Surrogate-model predictions

ML-HSE06 hybrid DFT gives a pair made of Si on the Ge site and an interstitial vanadium atom in argutite (germanium oxide) (remark: shallow levels aren't counted) a (+/2+) level relative to the valence band maximum of 2.83 eV. surrogate HSE06 hybrid DFT predicts that the C$_{\mathrm{Hf}}$–P$_{\mathrm{Hf}}$ complex in hafnium(IV) silicate in #141 (remark: shallow levels aren't counted) has a (+/2+) level relative to the valence band maximum of 0.45 eV. ML-estimated HSE06 hybrid DFT gives the In$_{\mathrm{Zr}}$–S$_{\mathrm{O}}$ complex in monoclinic zirconium oxide in #14 (remark: shallow levels aren't counted) a (+/3+) level relative to the valence band maximum of 1.7 eV. surrogate HSE06 hybrid DFT gives the Vac$_{\mathrm{Si}}$–C$_{\mathrm{i}}$ complex in diamond cubic elemental silicon in #227 (remark: shallow levels aren't counted) a (-/0) level relative to the valence band maximum of 0.93 eV. estimated HSE06 hybrid DFT predicts that the C$_{\mathrm{Hf}}$–I$_{\mathrm{O}}$ complex in baddeleyite-type hafnium dioxide (remark: shallow levels aren't counted) has a (-/+) level relative to the valence band maximum of 3.99 eV. ML-HSE06 hybrid DFT predicts that a pair made of Sr on the In site and an interstitial vanadium atom in indium gallium zinc oxide in #10 (chemically ordered alloy) (remark: shallow levels aren't counted) has a (0/+) level relative to the valence band maximum of 2.82 eV. ML-estimated HSE06 hybrid DFT predicts that the Be$_{\mathrm{i}}$–Cu$_{\mathrm{i}}$ complex in alpha-quartz silicon(IV) oxide (remark: shallow levels aren't counted) has a (-/+) level relative to the valence band maximum of 6.51 eV. surrogate HSE06 hybrid DFT gives the Cu$_{\mathrm{i}}$–O$_{\mathrm{i}}$ complex in cubic yttrium(III) oxide in #206 (remark: shallow levels aren't counted) a (3-/-) level relative to the valence band maximum of 5.33 eV. surrogate HSE06 hybrid DFT predicts that P on Si's site next to W on C's site in 4H-SiC in P63mc (remark: shallow levels aren't counted) has a (+/2+) level relative to the valence band maximum of 1.51 eV. surrogate HSE06 hybrid DFT predicts that the Se$_{\mathrm{As}}$–N$_{\mathrm{i}}$ complex in zinc-blende gallium monoarsenide (remark: shallow levels aren't counted) has a (0/+) level relative to the valence band maximum of 0.14 eV. ML-predicted HSE06 hybrid DFT gives Be on Ti's site next to Sr on Ti's site in rutile TiO2 in P42/mnm (remark: shallow levels aren't counted) a (4-/2-) level relative to the valence band maximum of 1.17 eV. ML-HSE06 hybrid DFT predicts that the N$_{\mathrm{O}}$–S$_{\mathrm{O}}$ complex in tetragonal strontium titanium oxide in #140 (remark: shallow levels aren't counted) has a (4+/5+) level relative to the valence band maximum of 1.42 eV. ML-HSE06 hybrid DFT gives Ba on Al's site next to Re on Al's site in rhombohedral LaAlO3 in R-3c (remark: shallow levels aren't counted) a (+/2+) level relative to the valence band maximum of 2.46 eV. estimated HSE06 hybrid DFT gives the Al$_{\mathrm{Zr}}$–Ti$_{\mathrm{Zr}}$ complex in hafnium zirconate in #7 (chemically ordered alloy) (remark: shallow levels aren't counted) a (-/0) level relative to the valence band maximum of 1.02 eV. ML-predicted HSE06 hybrid DFT predicts that the C$_{\mathrm{i}}$–Cr$_{\mathrm{i}}$ complex in wurtzite gallium mononitride in #186 (remark: shallow levels aren't counted) has a (0/+) level relative to the valence band maximum of 2.46 eV. surrogate HSE06 hybrid DFT predicts that a pair made of Si on the Ga site and an interstitial vanadium atom in beta-gallia in #12 (remark: shallow levels aren't counted) has a (2+/3+) level relative to the valence band maximum of 2.85 eV. estimated HSE06 hybrid DFT predicts that Ga on Al's site next to Se on N's site in wurtzite AlN in P63mc (remark: shallow levels aren't counted) has a (+/3+) level relative to the valence band maximum of 0.08 eV. ML-predicted HSE06 hybrid DFT gives the S$_{\mathrm{N}}$–Mn$_{\mathrm{i}}$ complex in β-trisilicon tetranitride (remark: shallow levels aren't counted) a (+/2+) level relative to the valence band maximum of 2.23 eV. estimated HSE06 hybrid DFT gives the Mo$_{\mathrm{In}}$–P$_{\mathrm{In}}$ complex in c-indium sesquioxide (remark: shallow levels aren't counted) a (2+/3+) level relative to the valence band maximum of 2.03 eV. estimated HSE06 hybrid DFT predicts that Cl on O's site next to interstitial Na in hexagonal La2O3 in P-3m1 (remark: shallow levels aren't counted) has a (+/2+) level relative to the valence band maximum of 4.85 eV. surrogate HSE06 hybrid DFT predicts that Fe on Zn's site next to P on Te's site in ZnTe in F-43m (remark: shallow levels aren't counted) has a (-/0) level relative to the valence band maximum of 0.49 eV. surrogate HSE06 hybrid DFT gives the Si$_{\mathrm{O}}$–Sr$_{\mathrm{Al}}$ complex in α-aluminium oxide (remark: shallow levels aren't counted) a (2-/-) level relative to the valence band maximum of 5.05 eV. estimated HSE06 hybrid DFT predicts that the K$_{\mathrm{C}}$–Mg$_{\mathrm{C}}$ complex in diamond (carbon) (remark: shallow levels aren't counted) has a (3-/2-) level relative to the valence band maximum of 4.62 eV. surrogate HSE06 hybrid DFT gives the Cu$_{\mathrm{Mg}}$–H$_{\mathrm{i}}$ complex in magnesium monoxide in #225 (remark: shallow levels aren't counted) a (2-/0) level relative to the valence band maximum of 5.52 eV.